Surrogate-model predictions

Q: What does ML-predicted r2SCAN+rVV10 give for Fm-3m HfB12(110) on Pa-3 RuTe2(110) (remark: this method failed a lab check: work of separation)?
A: The work of separation W<sub>sep</sub> is 2 J m⁻².

Q: What does ML-predicted r2SCAN+rVV10 give for molybdenum disilicide (001) grown on cadmium chloride (0001) (remark: this method failed a lab check: work of separation)?
A: The work of separation W<sub>sep</sub> is 0.3 J m⁻².